Estimated by a model fitted to DFT

rutile tin(IV) oxide, Br interstitial migration, q = -1
functional: ML-predicted r2SCAN
migration barrier: 0.34 eV

β-gallium sesquioxide (C2/m, #12), Nb–C defect pair (NbGa–CO)
functional: surrogate HSE06
pairing energy for (C_O–Nb_Ga)[0] formed from C_O[0] + Nb_Ga[0] (isolated defects minus complex): 1.51 eV

ZrO2 (P42/nmc), As migration by the interstitial mechanism, tetragonal, charge +1
functional: surrogate r2SCAN
migration barrier: 1.36 eV

rutile germanium(IV) oxide (P42/mnm, #136), H–Ta defect pair (H_i–Ta_Ge)
functional: estimated HSE06
remark: shallow levels aren't counted
(0/+2) level relative to the valence band maximum: 3.56 eV

GaN (gallium mononitride), Fe–Sn defect pair (Fe_i–Sn_Ga)
functional: surrogate HSE06
pairing energy for neutral pair from neutral constituents (isolated defects minus complex): 0.06 eV

hexagonal lanthanum sesquioxide (P-3m1, #164), Si–Mg defect pair (SiLa–MgLa)
functional: ML-estimated HSE06
pairing energy for n-type limit, EF = Ec (isolated defects minus complex): 0.19 eV

C (Fd-3m), Be on C's site next to interstitial Li
functional: ML-predicted HSE06
remark: shallow levels aren't counted
donor ionization energy (0/+1): 4.93 eV

zinc-blende boron nitride, Va_B-mediated Na_B diffusion, q = -5
functional: ML-predicted HSE06
migration barrier: 3.42 eV